Properties predicted by machine learning for real and hypothetical materials (not calculations)

According to ML-HSE06+SOC, the junction between In0.75Ga0.25As0.8125Sb0.1875 and CdSe grown on GaSb(001) (remark: this method failed a lab check) has a VBM of the first layer relative to the second layer of 0.98 eV.

According to ML-HSE06+SOC, the junction between GaSb and MgSTe (Te content 62.5%) grown on GaSb(001) (remark: this method failed a lab check) has a VBM of the first layer relative to the second layer of 1.59 eV.